Surrogate-model predictions

InP, Ge-O pair (Ge_In–O_P) | estimated HSE06 (remark: shallow levels aren't counted) | (1+/0) level relative to the valence band maximum: 0.76 eV
AsGa, Al-Ga pair (Al_Ga–Ga_As) | ML-estimated HSE06 | complex binding energy (energy released on pairing) for Al_Ga^{0} + Ga_As^{1+} ⇌ (Al_Ga-Ga_As)^{1+}: 0.18 eV
alpha-quartz SiO2 in P3221, Sb on Si's site next to interstitial H | estimated HSE06 (remark: shallow levels aren't counted) | (2+/0) level relative to the valence band maximum: 2.67 eV
2H-WSe2 in P63/mmc, C on W's site next to Zn on W's site | ML-predicted HSE06 | complex binding energy (energy released on pairing) for C_W^{1-} + Zn_W^{1-} ⇌ (C_W-Zn_W)^{2-}: 0.6 eV